Estimated by a model fitted to DFT

Pnnm FeP$_{2}$(101) covered by Fm$\bar{3}$m CdO(100) | surrogate r2SCAN+rVV10 | W$_{sep}$: 1.67 J/m^2
CoAl(110) in contact with delafossite-structured PtCoO$_{2}$(01$\bar{1}$2) | surrogate r2SCAN+rVV10 (remark: this method has passed no lab check, and failed one on pairs that react) | W$_{sep}$: 2.89 J/m^2
P2$_{1}$/c NdS$_{2}$(100) covered by Fd$\bar{3}$m CoAl$_{2}$O$_{4}$(100) | surrogate r2SCAN+rVV10 | W$_{sep}$: 1.77 J/m^2
P4$_{2}$/mnm TiO$_{2}$(110) covered by Fm$\bar{3}$m PbF$_{2}$(111) | surrogate r2SCAN+rVV10 | W$_{sep}$: 1.02 J/m^2
P6$_{3}$/mmc SrCuAs(10$\bar{1}$0) covered by Fm$\bar{3}$m LaS(100) | surrogate r2SCAN+rVV10 (remark: this method failed a lab check: work of separation) | W$_{sep}$: 1.12 J/m^2
R$\bar{3}$c InF$_{3}$(01$\bar{1}$2) covered by P4/mmm MnIr(112) | surrogate r2SCAN+rVV10 (remark: this method failed a lab check: work of separation) | W$_{sep}$: 1.39 J/m^2
P-421c Pd4Se(001) on I41/amd TiO2(112) | surrogate r2SCAN+rVV10 (remark: this method failed a lab check: work of separation) | W$_{sep}$: 1.08 J/m^2
Pmc2$_{1}$ ScAlN$_{2}$(010) [wurtzite (10-10)] covered by Pm$\bar{3}$m TmAu(100) | surrogate r2SCAN+rVV10 (remark: this method failed a lab check: work of separation) | W$_{sep}$: 2.17 J/m^2
I4/mmm Ca$_{4}$P$_{2}$O(001) covered by Cmmm Ta$_{5}$B$_{6}$(010) | surrogate r2SCAN+rVV10 (remark: this method failed a lab check: work of separation) | W$_{sep}$: 1.74 J/m^2
Fm-3m Li2S(111) on P3121 BiPO4(0001) | surrogate r2SCAN+rVV10 | W$_{sep}$: 0.8 J/m^2
P21/c As2S3(010) on R-3m Sb2Te3(0001) | surrogate r2SCAN+rVV10 | W$_{sep}$: 0.25 J/m^2
Ta(110) in contact with C40-structured VSi$_{2}$(0001) | surrogate r2SCAN+rVV10 (remark: this method has passed no lab check, and failed one on pairs that react) | W$_{sep}$: 4.97 J/m^2